Q: What does ML-DFT-r2SCAN give for Ga4C3 in #166?
A: The mean linear thermal expansion at 300 K is 7.2 ppm/K.

Q: What does ML-DFT-r2SCAN give for Na7Al14Ga7Cu12Pd3 in #139?
A: The shear modulus is 32.5 GPa.